# Output of a DFT surrogate for real and hypothetical materials (not first-principles results)

compound & symmetry & case & method & remark & result \\
\hline
rhombohedral molybdenum ditelluride & R3m & point defect Ta$_{Mo}$, in the growth environment that most promotes this defect & ML-r2SCAN+rVV10 with HSE06 band edges & further charges may be stable & formation energy with Fermi level in mid gap -0.24 eV \\
orthorhombic YMgAlSe$_{4}$ & Imma & point defect N$_{Se}$, in the growth environment that most promotes this defect & ML-r2SCAN+rVV10 with HSE06 band edges & further charges may be stable & formation energy with Fermi level in mid gap 2.57 eV \\
rhombohedral Sr$_{6}$ScAl(BO$_{3}$)$_{6}$ & R$\bar{3}$ & point defect Ag$_{Sc}$, in the growth environment that most promotes this defect & ML-r2SCAN with HSE06 band edges & further charges may be stable & formation energy with Fermi level in mid gap -0.33 eV \\
rhombohedral zinc carbonate & R$\bar{3}$c & point defect Al$_{Zn}$, in the growth environment that most promotes this defect & ML-r2SCAN with HSE06 band edges & further charges may be stable & formation energy with Fermi level in mid gap 0.31 eV \\
monoclinic CrPuO$_{6}$ & C2 & point defect Cr$_{i}$, in the growth environment that most promotes this defect & ML-r2SCAN+rVV10 with HSE06 band edges & further charges may be stable & formation energy with Fermi level in mid gap 1.67 eV \\
triclinic Li$_{2}$TcO$_{3}$F$_{3}$ & P1 & point defect F$_{Li}$, in the growth environment that most promotes this defect & ML-r2SCAN with HSE06 band edges & further charges may be stable & formation energy with Fermi level in mid gap 1.95 eV \\
rhombohedral ordered Mg$_{0.5}$Cd$_{0.5}$Se & R3m & point defect Ag$_{Mg}$, in the growth environment that most promotes this defect & ML-r2SCAN+rVV10 with HSE06 band edges & further charges may be stable & formation energy with Fermi level in mid gap 0.59 eV \\
K2GeSe3 & P-1 & interstitial Li, in the growth that favours it most & ML-r2SCAN+rVV10 with HSE06 band edges & further charges may be stable & formation energy with Fermi level in mid gap 0.52 eV \\
orthorhombic TiO(SO$_{3}$) & Pnma & point defect V$_{S}$, in the growth environment that most promotes this defect & ML-r2SCAN with HSE06 band edges & further charges may be stable & formation energy with Fermi level in mid gap 3.65 eV \\
tetragonal NaLaSe$_{2}$ & I4$_{1}$/amd & point defect P$_{Se}$ & an ML model of the study of a defect (r2SCAN+rVV10, against HSE06's band edges) & further charges may be stable & defect's formation energy in mid-gap, under the growth that favours it 1.09 eV \\
VSbO4 & Pna21 & interstitial H, in the growth that favours it most & ML-r2SCAN with HSE06 band edges & further charges may be stable & formation energy with Fermi level in mid gap 0.15 eV \\
rhombohedral aluminum orthoborate & R$\bar{3}$c & point defect O$_{i}$, in the growth environment that most promotes this defect & ML-r2SCAN with HSE06 band edges & further charges may be stable & formation energy with Fermi level in mid gap 4.81 eV \\